Estimated by a model fitted to DFT

cubic C(110)/hexagonal CdSe(11-20) interface; ML-estimated r2SCAN+rVV10; work of separation (WoS): 1.23 J m-2
cubic Ag(110)/triclinic HfZrO4(001) [baddeleyite (001)] interface; ML-estimated r2SCAN+rVV10 (remark: this method failed a lab check: work of separation); work of separation (WoS): 0.83 J m-2
cubic ZnAl2O4(100)/cubic LiBr(100) interface; ML-estimated r2SCAN+rVV10; work of separation (WoS): 1.08 J m-2
P4/mbm YB4(001) on I41/a CaZnF4(001); ML-estimated r2SCAN+rVV10 (remark: this method failed a lab check: work of separation); work of separation (WoS): 1.96 J m-2
P4/mbm Hf3Si2(100) on I41md NbP(103); ML-estimated r2SCAN+rVV10; work of separation (WoS): 3.2 J m-2
orthorhombic Ir2Si(100)/tetragonal CoPt(100) interface; ML-estimated r2SCAN+rVV10; work of separation (WoS): 4.75 J m-2
P63/mmc Ti2AlC(0001) on R-3m Ti5Al2C3(0001); ML-estimated r2SCAN+rVV10; work of separation (WoS): 4.66 J m-2
orthorhombic NiGe(101)/cubic ZrO2(110) interface; ML-estimated r2SCAN+rVV10 (remark: this method failed a lab check: work of separation); work of separation (WoS): 1.39 J m-2
tetragonal BaNb7O9(001)/hexagonal Ru(10-10) interface; ML-estimated r2SCAN+rVV10; work of separation (WoS): 2.52 J m-2
C2 Ni5Ge3(100) on I41/amd LuVO4(100); ML-estimated r2SCAN+rVV10 (remark: this method failed a lab check: work of separation); work of separation (WoS): 1.06 J m-2
P-6m2 MoP(10-10) on Fm-3m Pd(111); ML-estimated r2SCAN+rVV10; work of separation (WoS): 4 J m-2
cubic MgCu2(111)/rhombohedral TlSbTe2(0001) interface; ML-estimated r2SCAN+rVV10 (remark: this method failed a lab check: work of separation); work of separation (WoS): 0.95 J m-2
hexagonal Tc(0001)/tetragonal NbTe4(110) interface; ML-estimated r2SCAN+rVV10; work of separation (WoS): 1.87 J m-2
orthorhombic Hf3AlN(010)/orthorhombic ScGe(111) interface; ML-estimated r2SCAN+rVV10; work of separation (WoS): 3.02 J m-2
orthorhombic IrGe(101)/hexagonal Ti2AlN(10-10) interface; ML-estimated r2SCAN+rVV10; work of separation (WoS): 2.46 J m-2
cubic TmIn3(100)/cubic NaF(100) interface; ML-estimated r2SCAN+rVV10 (remark: this method failed a lab check: work of separation); work of separation (WoS): 0.69 J m-2
cubic ErMg(111)/orthorhombic RuB2(100) interface; ML-estimated r2SCAN+rVV10; work of separation (WoS): 3.58 J m-2
cubic Ta(110)/orthorhombic Sr2Sn(001) interface; ML-estimated r2SCAN+rVV10 (remark: this method failed a lab check: work of separation); work of separation (WoS): 1.75 J m-2
cubic BaNbO3(100)/cubic KNiF3(100) interface; ML-estimated r2SCAN+rVV10 (remark: this method failed a lab check: work of separation); work of separation (WoS): 2.18 J m-2
tetragonal WSi2(101)/trigonal CuScS2(11-20) interface; ML-estimated r2SCAN+rVV10 (remark: this method failed a lab check: work of separation); work of separation (WoS): 1.39 J m-2
tetragonal V3B2(110)/tetragonal FePt(101) interface; ML-estimated r2SCAN+rVV10; work of separation (WoS): 4.82 J m-2
tetragonal Gd2BiO2(001)/orthorhombic BiTi8O7(010) interface; ML-estimated r2SCAN+rVV10; work of separation (WoS): 2.81 J m-2
orthorhombic RuAl2(111)/tetragonal SnO2(110) interface; ML-estimated r2SCAN+rVV10; work of separation (WoS): 2.22 J m-2
tetragonal ZnSnP2(110)/hexagonal CuScO2(11-20) interface; ML-estimated r2SCAN+rVV10; work of separation (WoS): 0.92 J m-2
cubic Mg2Si(110)/cubic TbNiSb(110) interface; ML-estimated r2SCAN+rVV10; work of separation (WoS): 1.93 J m-2
P63/mmc Re(10-10) on P-3m1 Er2O2Se(01-11); ML-estimated r2SCAN+rVV10 (remark: this method failed a lab check: work of separation); work of separation (WoS): 1.51 J m-2
Ag(111)/MoC(10−11); ML-estimated r2SCAN+rVV10 (remark: this method has passed no lab check, and failed one on pairs that react); interfacial cleavage energy: 2.35 J m-2
Au(111)/Al2SiO5(101); ML-estimated r2SCAN+rVV10 (remark: this method failed a lab check: a work of adhesion's change between two substrates); interfacial cleavage energy: 0.45 J m-2
cubic NbRuSb(110)/tetragonal Cu2CdGeTe4(110) interface; ML-estimated r2SCAN+rVV10; work of separation (WoS): 1.57 J m-2
cubic Co(111)/cubic TiRu(111) interface; ML-estimated r2SCAN+rVV10; work of separation (WoS): 4.13 J m-2
cubic LaS(100)/cubic La(100) interface; ML-estimated r2SCAN+rVV10; work of separation (WoS): 1.23 J m-2
Nb(110)/Al2SiO5(101); ML-estimated r2SCAN+rVV10 (remark: this method failed a lab check: a work of adhesion's change between two substrates); interfacial cleavage energy: 1.59 J m-2